Estimated by a model fitted to DFT

Q: What does ML-estimated HSE06 give for a complex of boron replacing a carbon atom and bromine on the silicon site in 4H-SiC (remark: shallow levels aren't counted)?
A: The ε(0/-1) referenced to the valence band edge is 2.87 eV.

Task: estimate the ML-HSE06 result for a complex of aluminum in place of one lanthanum atom and carbon replacing an oxygen atom in hexagonal La2O3 in P-3m1 (remark: shallow levels aren't counted).
Answer: transition level above valence band (+2/0) 3.28 eV

Q: What does ML-predicted HSE06 give for one Sn atom in place of a host Ge atom adjacent to B substituting for Ge in quartz-type GeO2 (remark: shallow levels aren't counted)?
A: The transition level above valence band (0/-1) is 1.69 eV.

Q: What does ML-predicted HSE06 give for Hf on Ti's site next to Li on Ti's site in anatase TiO2 (remark: shallow levels aren't counted)?
A: The +1/0 level relative to the VBM is 1.02 eV.

Task: estimate the ML-HSE06 result for Sr on Si's site next to Zr on Si's site in β-Si3N4 (remark: shallow levels aren't counted).
Answer: E(-1/-2) − E_VBM 2.2 eV

Task: estimate the ML-HSE06 result for a complex of substitutional Hf on the Zr site and a vanadium interstitial in monoclinic ZrO₂ (remark: shallow levels aren't counted).
Answer: transition level above valence band (0/-1) 4.78 eV

Task: estimate the ML-predicted HSE06 result for the Fe_Ce-Be_i complex in fluorite CeO2 (remark: shallow levels aren't counted).
Answer: energy of the -1/-2 transition above the valence band top 3.4 eV

Q: What does surrogate HSE06 give for the nearest-neighbour pair of Ru at a site normally held by Ge and one S atom in place of a host Ge atom in SiGe, ordered as zinc blende (the real alloy is random) (remark: shallow levels aren't counted)?
A: The +1/0 charge-state transition energy above the VBM is 0.72 eV.

Q: What does estimated HSE06 give for a single In atom replacing Zn in the first coordination shell of substitutional F on the Te site in zinc-blende ZnTe (remark: shallow levels aren't counted)?
A: The energy of the +2/0 transition above the valence band top is 1.02 eV.

Q: What does ML-estimated HSE06 give for Cu on Hf's site next to interstitial F in monoclinic HfO2 (remark: shallow levels aren't counted)?
A: The transition level above valence band (-2/-3) is 2.72 eV.

Q: What does ML-estimated HSE06 give for the P_Si-Co_i complex in c-Si (remark: shallow levels aren't counted)?
A: The transition level above valence band (+1/0) is 0.85 eV.

Q: What does ML-HSE06 give for the B_Al-Fe_i pair in wurtzite AlN (remark: shallow levels aren't counted)?
A: The +2/+1 thermodynamic level (from VBM) is 1.71 eV.

Task: estimate the estimated HSE06 result for the 1NN complex of an interstitial Fe atom with a single As atom replacing O in tetragonal rutile SnO2 (remark: shallow levels aren't counted).
Answer: +1/0 charge-state transition energy above the VBM 2.52 eV

Q: What does ML-HSE06 give for the Hf_Zn-Cl_i complex in cubic ZnS (remark: shallow levels aren't counted)?
A: The +2/+1 level, VBM-referenced is 0.24 eV.

Task: estimate the surrogate HSE06 result for Li substituting for W and the Mg-on-W substitution side by side in 2H-WSe2 in P63/mmc (remark: shallow levels aren't counted).
Answer: transition level for -2/-3 relative to the VBM 1.3 eV

Q: What does ML-predicted HSE06 give for Al occupying one C site next to the In-on-C substitution in cubic diamond (C) (remark: shallow levels aren't counted)?
A: The +1/0 level relative to the VBM is 0.79 eV.